ML-r2SCAN with HSE06's shift predicts that melt-quenched amorphous Te70In20Se10 (remark: a learned potential made the glass; this method failed a lab check) has a predicted Tauc-plot optical bandgap of 0.72 eV. ML-r2SCAN with HSE06's shift predicts that amorphous Si65Ga35 oxide (remark: a learned potential made the glass; this method failed a lab check) has a predicted Tauc-plot optical bandgap of 4.92 eV. ML-r2SCAN with HSE06's shift gives melt-quenched amorphous (Ta2O5)0.333(HfO2)0.373(TiO2)0.293 (remark: a learned potential made the glass; this method failed a lab check) a predicted Tauc-plot optical bandgap of 4.41 eV. ML-r2SCAN with HSE06's shift predicts that amorphous Hf84Ge16 oxynitride with 23% N (remark: a learned potential made the glass; this method failed a lab check) has a predicted Tauc-plot optical bandgap of 3.90 eV. ML-r2SCAN with HSE06's shift predicts that melt-quenched amorphous Si0.57B0.31Al0.12O0.819N0.644 (remark: a learned potential made the glass; this method failed a lab check) has a predicted Tauc-plot optical bandgap of 5.23 eV. ML-r2SCAN with HSE06's shift gives melt-quenched amorphous Ga21Te42S37 (at.%) (remark: a learned potential made the glass; this method failed a lab check) a predicted Tauc-plot optical bandgap of 0.71 eV. ML-r2SCAN with HSE06's shift predicts that melt-quenched amorphous Ta31As3Te44Se22 (at.%) (remark: a learned potential made the glass; this method failed a lab check) has a predicted Tauc-plot optical bandgap of 1.45 eV. ML-r2SCAN with HSE06's shift predicts that melt-quenched amorphous (SiO2)0.84(HfO2)0.09(SrO)0.07 (remark: a learned potential made the glass; this method failed a lab check) has a predicted Tauc-plot optical bandgap of 6.58 eV. ML-r2SCAN with HSE06's shift gives melt-quenched amorphous Ge63Te2Se35 (at.%) (remark: a learned potential made the glass; this method failed a lab check) a predicted Tauc-plot optical bandgap of 0.52 eV. ML-r2SCAN with HSE06's shift predicts that amorphous Nb57Hf36Zr7 oxide (remark: a learned potential made the glass; this method failed a lab check) has a predicted Tauc-plot optical bandgap of 4.28 eV. ML-r2SCAN with HSE06's shift gives melt-quenched amorphous (SiO2)0.66(SnO2)0.34 (remark: a learned potential made the glass; this method failed a lab check) a predicted Tauc-plot optical bandgap of 4.11 eV. ML-r2SCAN with HSE06's shift predicts that melt-quenched amorphous (ZrO2)0.53(TiO2)0.35(GeO2)0.12 (remark: a learned potential made the glass; this method failed a lab check) has a predicted Tauc-plot optical bandgap of 4.36 eV. ML-r2SCAN with HSE06's shift gives melt-quenched amorphous (SiO2)0.758(La2O3)0.149(Nb2O5)0.093 (remark: a learned potential made the glass; this method failed a lab check) a predicted Tauc-plot optical bandgap of 4.87 eV. ML-r2SCAN with HSE06's shift gives melt-quenched amorphous Sr20Ag5Sb26Te49 (at.%) (remark: a learned potential made the glass; this method failed a lab check) a predicted Tauc-plot optical bandgap of 1.05 eV. ML-r2SCAN with HSE06's shift gives melt-quenched amorphous In12Ge24Te64 (at.%) (remark: a learned potential made the glass; this method failed a lab check) a predicted Tauc-plot optical bandgap of 0.55 eV. ML-r2SCAN with HSE06's shift gives amorphous Ge24S52Te24 (remark: a learned potential made the glass; this method failed a lab check) a predicted Tauc-plot optical bandgap of 1.35 eV.